A fitted model's guesses for known or invented materials (not calculations)

ML-r²SCAN+rVV10 run on ZnGa2O4(001) covered by Re(0001) (remark: this method failed a lab check) finished: work of separation W_sep = 1.42 J/m²
ML-r²SCAN+rVV10 run on corundum-structured In2O3(11−20) covered by Fe(110) (remark: this method failed a lab check) finished: work of separation W_sep = 2.58 J/m²
ML-r²SCAN+rVV10 run on PtSi(111) covered by Os(0001) (remark: this method failed a lab check) finished: work of separation W_sep = 3.74 J/m²
ML-r²SCAN+rVV10 run on Mo2C(111) covered by Ga(010) (remark: this method failed a lab check) finished: work of separation W_sep = 2.88 J/m²